AcTaO4 (space group Pna21) was studied in ML-DD-r2SCANH with spin-orbit coupling, where its predicted band gap equals 5.67 eV.
Within ML-DFT-r2SCAN, the Ni2In3/Cd2SeTe(110) interface is found to have an interface energy of 0.71 J/m².